Estimated by a model fitted to DFT

Compound & Symmetry & Case & Method & Remark & Result \\
\hline
m-HfO2 & - & fluorine-on-oxygen substitution paired with a beryllium-on-hafnium substitution & surrogate HSE06 & - & binding energy E_b ((Be_Hf-F_O)⁻¹ from Be_Hf⁻² + F_O⁺¹, positive means attraction) 1.17 eV \\
O4SiZr & I41/amd & iron at an interstitial site paired with a calcium-on-zirconium substitution & ML-HSE06 & - & binding energy E_b ((Ca_Zr-Fe_i)⁻¹ from Ca_Zr⁻² + Fe_i⁺¹, positive means attraction) 1.21 eV \\
diamond-cubic Si & - & vacancy-mediated tantalum diffusion on the silicon sublattice, charge state -1 & ML-estimated HSE06 & - & migration barrier 2.16 eV \\
zircon-type HfO4Si & - & molybdenum diffusing interstitially, charge state +4 & estimated r²SCAN & - & migration barrier 1.17 eV \\
α-quartz O2Si & - & gallium diffusing interstitially, charge state +3 & surrogate r²SCAN & - & migration barrier 0.2 eV \\
4H-CSi & - & titanium-on-silicon substitution paired with a strontium-on-carbon substitution & surrogate HSE06 & shallow levels aren't counted & (+1/0) charge transition level above the VBM 1.16 eV \\
alpha-Al2O3 & R-3c & Sc on Al's site next to a vacancy of Al & ML-predicted HSE06 & shallow levels aren't counted & (-1/-2) charge transition level below the CBM 6.3 eV \\
hexagonal La2O3 & P-3m1 & yttrium-on-lanthanum substitution paired with a calcium-on-lanthanum substitution & ML-estimated HSE06 & - & binding energy E_b (neutral pair from neutral constituents, positive means attraction) 0.17 eV \\
ZB InP & - & tin-on-indium substitution paired with a molybdenum-on-indium substitution & estimated HSE06 & shallow levels aren't counted & (+3/+2) charge transition level above the VBM 0.18 eV \\
bixbyite In2O3 & - & sulfur-on-oxygen substitution paired with a hafnium-on-indium substitution & ML-HSE06 & shallow levels aren't counted & (+5/+3) charge transition level above the VBM 0.54 eV \\
hexagonal GaN & - & nickel at an interstitial site paired with a sulfur-on-nitrogen substitution & ML-estimated HSE06 & shallow levels aren't counted & (+2/+1) charge transition level above the VBM 1.21 eV \\
zincblende SeZn & - & nitrogen-on-selenium substitution paired with an arsenic-on-zinc substitution & ML-HSE06 & - & binding energy E_b ((As_Zn-N_Se)⁻² from As_Zn⁻¹ + N_Se⁻¹, positive means attraction) -0.1 eV \\